# Predictions of a model fitted to DFT for possibly hypothetical materials

crystal & space group & theory & width of the hyperbolic region [eV] \\
\hline
Ag$_{2}$GaAl$_{3}$ & P4/mmm, no. 123 & ML-r²SCAN & 0.000 \\
La2Pd6Ga & P-3m1 & ML-r²SCAN & 0.000 \\
P2Cu6Sn & C2/m & ML-r²SCAN & 0.000 \\
Sr$_{4}$SBr$_{4}$ & I4cm, no. 108 & ML-r²SCAN+rVV10 & 0.007 \\